Surrogate-model predictions

1. InGaZnO4 (P2/m), nearest-neighbor pair of a vacant Ga site and a K_Zn substitution, an ordered alloy: surrogate HSE06 (remark: shallow levels aren't counted) transition level above valence band (-3/-4) 2.31 eV
2. monoclinic HfO2 (P21/c), F_i-N_i complex: ML-HSE06 (remark: shallow levels aren't counted) transition level below conduction band (+2/+1) 4.25 eV
3. low quartz (SiO2), interstitial K as a nearest neighbour of Y on the Si sublattice: ML-HSE06 (remark: shallow levels aren't counted) CBM-referenced depth of ε(0/-2) 0.47 eV
4. diamond (C), Fe_C substitutional defect with a single O atom replacing C as its nearest neighbour: ML-HSE06 neutral complex dissociation energy 4.25 eV
5. cubic GaAs, nearest-neighbor pair of Si replacing an As atom and Al on the Ga site: surrogate HSE06 (remark: shallow levels aren't counted) transition level above valence band (0/-1) 0.01 eV
6. 3C-SiC, C vacancy and the Bi_Si substitutional defect on neighbouring sites: ML-estimated HSE06 energy released by the reaction Bi_Si(+1) + v_C(0) + e⁻ → Bi_Si–v_C(0) 2.47 eV
7. fluorite-type CoSi2, Bi_Co–V_Co complex: ML-estimated r2SCAN migration barrier 3.08 eV
8. alpha-GaN, Nb on Ga's site next to interstitial H: ML-predicted HSE06 pair binding energy at total charge +1 1.06 eV
9. germanium, complex of a single Ge vacancy and one Te atom in place of a host Ge atom at nearest-neighbour separation: ML-HSE06 binding energy evaluated at the conduction band's bottom 2.7 eV
10. α-aluminum(III) oxide (R-3c), cadmium on the aluminum site next to a vanadium interstitial: ML-estimated DFT-HSE06 (remark: shallow levels aren't counted) (−1/−2) level relative to the valence band maximum 7.72 eV
11. hafnon, HfSiO4, Ti replacing a Si atom beside a N atom occupying an O site: estimated HSE06 E_B (neutral) 0.18 eV
12. Si (Fd-3m), Br_Si bound to a nearest-neighbour Si vacancy carrying total charge -1, diamond-cubic: estimated r2SCAN rate-limiting migration barrier 1.69 eV